{"compound": "BaO", "space_group": "Fm-3m, #225", "system": "Pd incorporated on the Ba sublattice", "method": "ML-DD-RSH-CAM", "remark": "further charges may be stable", "(0/−1) thermodynamic transition level above the valence band edge [eV]": 3.13}
{"compound": "Sr2ZnWO6", "space_group": "Fm-3m, #225", "system": "Zn–W antisite pair, charge: 0", "method": "ML-r2SCAN+U", "total energy change on exchanging the positions of two nearby atoms [eV]": 3.12}
{"compound": "RbSbSiO5(010) surface", "space_group": "Pna2_1, #33", "method": "ML-r2SCAN", "surface energy γ [J m⁻²]": 1.06}
{"compound": "Ho2ZnSb4", "space_group": "P-4m2, #115", "method": "ML-HSE06", "remark": "4f levels left out", "predicted electronic band gap [eV]": 0.00}
{"compound": "Al5Cu25Ni18Ag12", "space_group": "P3m1, #156", "method": "ML-r2SCAN", "K_0 [GPa]": 154}
{"compound": "amorphous Y8As6Se49Te37", "method": "ML-r2SCAN with HSE06's shift", "remark": "a learned potential made the glass; this method failed a lab check", "predicted optical band gap E_g from the Tauc plot [eV]": 0.89}
{"compound": "ordered Sr0.4Ca0.6Si8Ge3", "space_group": "R32, #155", "method": "ML-r2SCAN", "formation energy from the elements [eV per atom]": -0.07}
{"compound": "silver containing dissolved chromium at 400 kelvin", "method": "ML-r2SCAN", "grain-boundary segregation free energy ΔG_seg [eV]": -0.04}